About these data: all values are estimated by a machine-learned model of the named method and are neither calculated nor measured. Some random noise has been added.

When one Ta atom in an interstitial position held at a vacancy with three In on neighbouring lattice sites in diamond cubic elemental silicon (Fd-3m, #227) is treated with ML-HSE06, the trapping energy (energy released when the neutral cluster binds one more neutral interstitial) is 1.5 eV.
Property: neutral-interstitial binding energy; system: the Na_i defect held at a vacancy with four As on neighbouring lattice sites in Ge; ML-HSE06 value: 1.9 eV.
We report the ML-HSE06 overall cluster binding energy (all species neutral, positive when more stable than the fully separated parts) for a vacancy decorated with four P on adjacent substitutional sites in diamond-cubic Ge as about 6.1 eV.
For a system consisting of the complex formed by Hf in an interstitial position and Na in an interstitial position in zincblende Si0.5Ge0.5 (ordered alloy), the ML-HSE06 binding energy (positive if they attract) (between neutral defects) is about 0.9 eV.
